Output of a DFT surrogate for real and hypothetical materials (not first-principles results)

[an ML model of the study of adsorption in HSE06+D4 (starting from r2SCAN's structures)] Cr3S4 (R-3), (10-11) surface: ΔE_O* (HSE06+D4) = 0.55 eV
[ML-r2SCAN+rVV10 with HSE06 band edges] I4/mmm TiAl3(112) on Pm-3m BaSnO3(100) (remark: this method failed a lab check): Schottky barrier Φn = -0.62 eV
[ML-r2SCAN+D3] amorphous As19Te34Se47 (remark: a learned potential made the glass): estimated Eg (without band tails) = 1.22 eV
[ML-r²SCAN] In3Ti (I4/mmm), In_Ti–Ti_In double antisite, charge: 0: site-exchange energy for two neighboring atoms = 1.78 eV
[ML-HSE06 + SOC] In0.625Al0.1875Ga0.1875As/In0.3125Al0.4375Ga0.25Sb interface, strained to GaSb (001) (remark: this method failed a lab check): electron barrier from In0.625Al0.1875Ga0.1875As into In0.3125Al0.4375Ga0.25Sb = 1.03 eV
[ML-r2SCAN+U] CoMgNi4O8 (P-1): me* = 1.71 m_e
[ML-r2SCAN+rVV10] bilayer YGaI (remark: this method failed a lab check): ideal work of separation = 0.236 J/m²
[ML-r2SCAN with HSE06 band edges] Ag3F6Na3O6W2 (R-3), substitutional vanadium on the tungsten site (remark: further charges may be stable): (0/-1) charge transition level above the VBM = 1.37 eV